# Learned estimates of DFT results (not calculations)

ML-DFT (r2SCAN) gives IrAsBi (space group F-43m) a √⟨v_F²⟩ of 6.29 ×10⁵ m/s.
ML-r²SCAN+rVV10 predicts that Y4CaSe2S (space group Imma) has a √⟨v_F²⟩ of 3.40 ×10⁵ m/s.
ML-DFT (r2SCAN) gives In5Fe6Ni (space group Immm) a √⟨v_F²⟩ of 4.60 ×10⁵ m/s.
ML-r²SCAN+rVV10 gives BaLa3Pd2 (space group C2/m) a √⟨v_F²⟩ of 2.59 ×10⁵ m/s.